Approximate values from a learned model for materials that may not exist (not first-principles results):

Calculations on R-3m GaGeTe(0001) on I-42d ZnGeAs2(100) with ML-r2SCAN+rVV10 with HSE06 band edges yield a valence band offset ΔEv (positive if lower in ZnGeAs2) of -0.08 eV. Calculations on a Ni9H2AuO12(101) slab in C2 with an ML model of the study of adsorption in HSE06 (starting from r2SCAN's structures) yield an energy of adsorption of CO from the Heyd–Scuseria–Ernzerhof (HSE06) functional of -1.11 eV.